These notes report only estimates from a machine-learned model of what the named methods would give, not calculations or measurements. Some random noise has been added.

Within the ML-hybrid DFT (HSE06) approximation, the pair binding energy for neutral pair from neutral constituents (isolated defects minus complex) for Nb on Zr's site next to interstitial O in ZrSiO4 (I41/amd) takes the value about 3.64 eV.
What does ML-hybrid DFT (HSE06) give for the total association energy (energy released when the vacancy and all dopants come together, all species neutral) of a vacancy with three As and one C on neighbouring lattice sites in diamond-cubic Ge (Fd-3m)? 5.0 eV.
The entry for Ni(001) on LiTaO3(11-20) with Al at an areal density of 12.3 nm^-2 trapped beneath the film (remark: not checked against measurements) records the ML-DFT (r2SCAN) work of separation (relaxed separated slabs minus the joined interface, per unit area, with the impurity on its preferred side) as about 1.5 J m-2.
With exchange and correlation described by ML-r²SCAN+rVV10, the film-substrate work of separation (including relaxation, with the impurity remaining on the surface where it is more stable) for the Co(0001)-on-rutile-type TiO2(101) interface carrying a sheet density of 4.0e14 B atoms per cm² (remark: this method failed a lab check: a work of adhesion's change between two substrates) is 1.2 J m-2.
For reference, the ML-DFT (r2SCAN) minimum segregation energy (interface minus semiconductor interior, at the most favourable site) for the RhSi/SiGe(100) interface with B at an interstitial site (remark: an idealized interface) is -3.5 eV.
Estimated work of separation (relaxed separated slabs minus the joined interface, per unit area, with the impurity on its preferred side) for Al(111) bonded to LaB6(111) with a sheet density of 1.2e15 C atoms per cm² in between (remark: not checked against measurements) (ML-DFT (r2SCAN)): 1.0 J m-2.
The relaxed work of separation (impurity left on the energetically preferred surface) for the W(110)-on-ZrN(001) interface carrying a sheet density of 4.8e14 F atoms per cm² (remark: this method has passed no lab check, and failed one on pairs that react), according to ML-r²SCAN+rVV10, is about 1.0 J m-2.
For the work of separation after relaxation for an interface holding 1.3e15 atoms/cm² of S between Sn(100) and C-terminated WC(0001) (remark: this method has passed no lab check, and failed one on pairs that react), the ML-r²SCAN+rVV10 value is about 0.5 J m-2.
At the ML-hybrid DFT (HSE06) level, the pairing energy for neutral defects (> 0 is attractive) for W on Si's site next to interstitial Cu in diamond cubic Si (Fd-3m) is 2.1 eV.
We consider Sn(100)/rock salt-type TaN(001) with O at an areal density of 6.2 nm^-2 between film and substrate (remark: this method has passed no lab check, and failed one on pairs that react), for which the ML-r²SCAN+rVV10 relaxed film-substrate work of separation is about 0.85 J m-2.
For the V(Sb)–C(i) complex in zinc-blende GaSb, ML-hybrid DFT (HSE06) gives the complex binding energy (positive if bound) for neutral defects as about 3.7 eV.
With the ML-hybrid DFT (HSE06) functional, the binding energy (positive if they attract) (between neutral defects) for interstitial Li next to interstitial W in ceria (CeO2) (Fm-3m) works out to 0.7 eV.
For the binding energy (positive if they attract) (between neutral defects) of an As_Si-Zr_Si pair in Si-I, ML-hybrid DFT (HSE06) yields about 1.2 eV.
The ML-hybrid DFT (HSE06) functional places the binding energy E_b (neutral pair from neutral constituents, > 0 is attractive) for a vacancy–Ta defect pair (V_Si–Ta_Si) in zinc blende SiGe (alloy with ordered site occupancy) at 2.9 eV.
Entry for one Pd atom in an interstitial position sitting between the TaSi2 film and the Ge(110) surface (remark: an idealized interface): ML-DFT (r2SCAN) energy of segregation (dopant at the optimal interface site minus dopant in the semiconductor) = -2.17 eV.
